Estimated by a model fitted to DFT

| Formula | Space group | Case | Theory | Remark | Result |
|---|---|---|---|---|---|
| θ-Al2O3 | - | Al-site Hf neighboring Al-site Be (Hf_{Al}–Be_{Al}) | ML-DFT-HSE06 | shallow levels aren't counted | transition level above valence band (+1/0) 0.54 eV |
| rutile SnO2 | P42/mnm | P on O's site next to a vacancy of O | surrogate DFT-HSE06 | - | binding energy (positive if they attract) (between neutral defects) 1.6 eV |